# A fitted model's guesses for real and hypothetical materials (not first-principles results)

Calculations on the point defect V_{C} (q = 0) in Sm3GaC in Pnma, orthorhombic (C-rich) with ML-r²SCAN yield a formation energy E_f of 1.00 eV.
With ML-r2SCAN+rVV10, we obtain for the point defect V_{Se} (q = 0) in CsSmMgSe3 in Cmcm, orthorhombic (Se-rich) a formation energy E_f of 4.29 eV.
Calculations on the point defect V_{O} (q = 0) in CaNiPd3O8 in R-3m, rhombohedral (O-rich) with ML-r²SCAN yield a formation energy E_f of 1.87 eV.
With ML-r2SCAN+U, we obtain for the point defect Vac_{V} (q = 0) in Al2V3O6 in C2/m, monoclinic (V-rich) a formation energy E_f of 0.53 eV.
With ML-r²SCAN, we obtain for the point defect V_{Ge} (q = 0) in Na2GeAs2 in Ibam, orthorhombic (Ge-rich) a formation energy E_f of 1.64 eV.
Calculations on the point defect V_{Cu} (q = 0) in Cu2MgSiTe4 in I-42m, tetragonal (Cu-rich) with ML-r2SCAN+rVV10 yield a formation energy E_f of 0.17 eV.
Calculations on the point defect V_{Zn} (q = 0) in ZnSnSb2 in I-42d, tetragonal (Zn-rich) with ML-r2SCAN+rVV10 yield a formation energy E_f of 1.28 eV.
Calculations on the point defect V_{Sc} (q = 0) in Sc5Pt6In in Immm, orthorhombic (Sc-rich) with ML-r²SCAN yield a formation energy E_f of 2.65 eV.
With ML-r²SCAN, we obtain for the point defect V_{Ga} (q = 0) in Rh4PdGa2Al3 in P21, monoclinic (Ga-rich) a formation energy E_f of 2.15 eV.
Calculations on the point defect V_{B} (q = 0) in GeB8 in I41/amd, tetragonal (B-rich) with ML-r²SCAN yield a formation energy E_f of 3.11 eV.
Calculations on the point defect V_{O} (q = 0) in Li4Cu3Ni3Pd2O16 in Cm, monoclinic (O-rich) with ML-r²SCAN yield a formation energy E_f of 0.71 eV.
Calculations on the point defect V_{Zn} (q = 0) in ordered Zr2.5Ti0.5Zn2 in P4/mmm, tetragonal (Zn-rich) with ML-r²SCAN yield a formation energy E_f of 1.81 eV.
Calculations on the point defect V_{O} (q = 0) in Y2MoO5(O2) in P2/c, monoclinic (O-rich) with ML-r²SCAN yield a formation energy E_f of 0.71 eV.
Calculations on the point defect V_{P} (q = 0) in Fr2PdP2 in Cmcm, orthorhombic (P-rich) with ML-r2SCAN+rVV10 yield a formation energy E_f of 2.56 eV.
Calculations on the point defect Vac_{O} (q = 0) in Mg2V2CuNi2O10 in P-1, triclinic (O-rich) with ML-r²SCAN yield a formation energy E_f of 3.53 eV.
Calculations on the point defect V_{O} (q = 0) in double perovskite La2CoMnO6 in P21/c, monoclinic (O-rich) with ML-r²SCAN yield a formation energy E_f of 4.04 eV.
Calculations on a neutral Ti vacancy in Hf2TiRh5 in Cmmm (Ti-rich) with ML-r²SCAN yield a formation energy E_f of 3.99 eV.
Calculations on a neutral Te vacancy in Cs2Cr3Te4 in C2 (Te-rich) with ML-r2SCAN+rVV10 yield a formation energy E_f of 2.75 eV.
Calculations on the point defect V_{Pt} (q = 0) in SiGePt3 in P-6m2, hexagonal (Pt-rich) with ML-r²SCAN yield a formation energy E_f of 0.80 eV.
Calculations on the point defect Vac_{V} (q = 0) in Ta3V6GeMo2C8 in P4/mmm, tetragonal (V-rich) with ML-r²SCAN yield a formation energy E_f of 2.40 eV.
With ML-r²SCAN, we obtain for the point defect Vac_{Fe} (q = 0) in Ti2VGaFe2Pd2Pb2 in P-1, triclinic (Fe-rich) a formation energy E_f of 0.54 eV.
Calculations on the point defect V_{O} (q = 0) in Nd2SnO5 in P21/c, monoclinic (O-rich) with ML-r²SCAN yield a formation energy E_f of 3.54 eV.
Calculations on the point defect V_{Ba} (q = 0) in Ba3Sr4O7 in Immm, orthorhombic (Ba-rich) with ML-r²SCAN yield a formation energy E_f of 6.88 eV.
Calculations on a neutral S vacancy in Si2Te3S in P-6m2 (S-rich) with ML-r2SCAN+rVV10 yield a formation energy E_f of 1.98 eV.